Estimates, from a fitted model

For each compound: ML-estimated Debye temperature [K]; ML-estimated highest Γ-point phonon frequency [cm-1]; ML-estimated formation energy [eV/atom]; ML-estimated volume per atom [Å³/atom]
BeCdSn2As4 [I-4] | 277 506 -0.18 24.6
Ge3Rh | 347 262 -0.25 16.79
HfSi4Ge3 | 389 435 -0.13 19.39
Si2Ru2Ta | 331 494 -0.62 13.93
SbSe2 | 172 254 -0.21 26.8
CuBrYV2O7 | 346 968 -2.40 14.80
Sr3Ni23Ge11 | 344 301 -0.37 13.66
GeLaNi2 | 243 238 -0.59 18.10
Ni10Se19 | 302 265 -0.36 17.62
Se0.9S0.1 | 153 366 0.01 27.1
La5Cu6.08Zn0.25S7O4 [#74] | 316 494 -1.99 17.34
YIrCl6 | 168 370 -1.61 25.9
Nd3Bi4Pd3 | 185 165 -0.95 24.6
AuGeSm | 261 186 -0.83 21.2
Mg0.97Ti0.03Fe2 | 411 340 0.01 14.17
SrCo2Si9 | 551 461 -0.30 15.50